Surrogate-model predictions

With estimated HSE06, we obtain for a complex of C in place of one Hf atom and substitutional S on the O sublattice in monoclinic HfO2 in P21/c a binding energy for C_Hf(-2) + S_O(0) → C_Hf–S_O(-2) of 2.27 eV.
Calculations on As substituting for Si and substitutional B on the C site on neighbouring sites in 3C-SiC with ML-estimated HSE06 yield a binding energy (positive if they attract) (between neutral defects) of 2.79 eV.
With ML-predicted HSE06, we obtain for one Li atom in an interstitial position and the Cu interstitial side by side in zinc-blende GaAs a binding energy for E_F pinned at the conduction band's bottom of 0.65 eV.
With estimated HSE06, we obtain for a complex of an interstitial Cu atom and C occupying one Al site at nearest-neighbour separation in α-Al2O3 in R-3c a binding energy for all-neutral constituents of 5.49 eV.